Surrogate-model predictions

formula; symmetry; case; functional; remark; result
Ge; Fd-3m; -2 state of Br(Ge) diffusing via V(Ge), diamond-cubic; ML-predicted r2SCAN; -; diffusion barrier 1.26 eV
fluorite CaF2; -; Re on Ca's site next to interstitial F; estimated HSE06; -; association energy for Re_Ca(-1) + F_i(-1) → Re_Ca–F_i(-2) -0.11 eV
baddeleyite-type HfO2; -; nearest-neighbor pair of a vacancy on the hafnium site and molybdenum in place of one hafnium atom; surrogate HSE06; shallow levels aren't counted; ε(-3/-4) above the valence band maximum 4.36 eV
ZrO2; P42/nmc; W(i) in charge state +4, tetragonal; ML-r2SCAN; -; energy barrier for diffusion (excluding formation) 2.43 eV
HfSiO4; I41/amd; P substituting for Hf beside a Na atom occupying a Si site; ML-predicted HSE06; -; reaction energy gain for Na_Si(0) + P_Hf(+1) → Na_Si–P_Hf(+1) 1.76 eV
diamond cubic Si; -; interstitial Mn next to interstitial Na; ML-estimated HSE06; shallow levels aren't counted; E(+1/0) − E_VBM 1.06 eV
ZnGaInO4; P2/m; vanadium interstitial defect paired with Fe incorporated on the In sublattice, ordered alloy; ML-predicted HSE; -; binding energy of the complex (energy cost of separating the pair) for Fe_In⁻ + vanadium_i⁺ ⇌ (Fe_In-vanadium_i)⁰ 1.22 eV
AlAs; -; O_As with a neighbouring V_As carrying total charge 0, zinc-blende; ML-predicted r2SCAN; -; migration energy 2.63 eV
bixbyite Y2O3; -; Mg at an Y site beside a Cd atom occupying an Y site; ML-estimated HSE06; -; pair binding energy for a Fermi level at mid-gap -0.09 eV
bulk 2H-MoS2; -; nearest-neighbour pair of Si on the S sublattice and a single In atom replacing Mo; surrogate HSE06; -; equilibrium binding energy at the valence band's top 0.72 eV
zinc-blende ZnTe; -; substitutional phosphorus on the tellurium sublattice next to a nitrogen interstitial; ML-estimated HSE06; shallow levels aren't counted; transition level above valence band (-1/-2) 1.03 eV
rhombohedral LaAlO3; -; substitutional Mg on the Al site with the Li_Al substitutional defect as its nearest neighbour; ML-predicted HSE06; shallow levels aren't counted; E(+1/0) − E_VBM 0.42 eV
zinc-blende GaAs; -; Mn_Ga-V_Ga complex; ML-HSE06; -; neutral-state association energy 0.38 eV
ZrN; -; Pt on the Zr site paired with a Zr vacancy, rock-salt; ML-predicted r2SCAN; -; long-range migration barrier 3.7 eV
SiGe, ordered as zinc blende (the real alloy is random); -; Si vacancy paired with interstitial Na; surrogate HSE06; -; binding energy (Fermi level at the valence band's top) 0.31 eV
anatase TiO2; -; Ga occupying one Ti site with a single Sn atom replacing Ti as its nearest neighbour; ML-predicted HSE06; -; binding energy of the -1 complex 0.03 eV